formula & space group & system & theory & remark & result \\
\hline
BiMg2GaO6 & R3 & - & ML-HSE06 hybrid DFT & - & electronic permittivity 4.2 \\
ZnGa2O4 & P21/c & I on O's site & ML-r2SCAN+rVV10 with HSE06 band edges & further charges may be stable & transition level above valence band (+1/0) 3.8 eV \\